Surrogate-model predictions

## InGaAs2 in P-4m2, He migration by the interstitial mechanism, ordered zinc-blende, charge +2
surrogate r2SCAN results
diffusion barrier: 0.76 eV

## La2O3 in P-3m1, Nb on interstitial sites carrying total charge +3, hexagonal
ML-estimated HSE06 results
migration energy: 1.79 eV

## HfO2 in Pca21, interstitial C diffusion, polar orthorhombic, charge +2
surrogate r2SCAN results
migration barrier: 1.05 eV

## Al in Fm-3m, S migration by the vacancy mechanism, fcc, on Al's site, paired with a vacancy of Al
ML-estimated r2SCAN results
energy barrier for diffusion (excluding formation): 1.12 eV

## CdTe in F-43m, interstitial Ta atom, q = 0, zinc-blende
estimated HSE06 results
energy barrier for diffusion (excluding formation): 1.12 eV

## SiC, Mn_int in charge state 0, 3C
ML-predicted r2SCAN results
kinetic barrier to long-range diffusion: 1.93 eV

## Ga2O3 in C2/m, mobile interstitial Mn in charge state 0, β-phase
estimated HSE06 results
migration enthalpy: 0.08 eV

## MoS2 in P63/mmc, migration of interstitial W, bulk 2H, charge +1
ML-estimated r2SCAN results
rate-limiting migration barrier: 1.34 eV

## Si2N2O, +1 state of interstitial Te atoms, orthorhombic
surrogate r2SCAN results
migration barrier: 0.81 eV

## bixbyite Y2O3, As atom at an interstitial site carrying total charge +5
estimated r2SCAN results
diffusion barrier: 2.15 eV

## litharge-type SnO, +3 state of the Co interstitial
surrogate HSE06 results
rate-limiting migration barrier: 0.96 eV

## zinc-blende GaSb, Ca_int^+2
surrogate HSE06 results
migration enthalpy: 1.31 eV

## BAs in F-43m, diffusing H interstitials [+1], zinc-blende
ML-estimated r2SCAN results
migration barrier: 0.74 eV

## TiN, Si on N moving with a neighbouring V_N, rock-salt
surrogate r2SCAN results
rate-limiting migration barrier: 4.03 eV

## YOF in R-3m, interstitial Ta atom [+5], rhombohedral
ML-r2SCAN results
migration barrier: 2.57 eV

## YF3 in Pnma, Br_i in charge state +1, orthorhombic
surrogate HSE06 results
migration enthalpy: 0.94 eV

## TiO2 in I41/amd, mobile interstitial Pd in charge state +4, anatase
surrogate HSE06 results
migration enthalpy: 1.74 eV

## BeO in P63mc, Ge_Be with a neighbouring V_Be carrying total charge 0, wurtzite
ML-r2SCAN results
migration barrier: 2.27 eV

## TiSi2, Zn_Si–V_Si pair, C54
surrogate r2SCAN results
energy barrier for diffusion (excluding formation): 1.07 eV

## Cu2O in Pn-3m, Sn_int with charge +4, cuprite
ML-predicted r2SCAN results
kinetic barrier to long-range diffusion: 1.05 eV

## Sc2O3 in Ia-3, migration of interstitial tantalum, bixbyite, charge +1
ML-predicted HSE06 results
activation energy for migration: 2.28 eV

## SiGe, P interstitial carrying total charge 0, ordered zinc-blende
ML-estimated r2SCAN results
migration barrier: 0.66 eV

## LiTaO3 in R3c, sulfur migration by the vacancy mechanism, rhombohedral, on O's site, paired with a vacancy of O, charge 0
ML-predicted r2SCAN results
migration barrier: 3.47 eV

## rock-salt MgO, interstitial C atom with charge +2
ML-r2SCAN results
rate-limiting migration barrier: 2.08 eV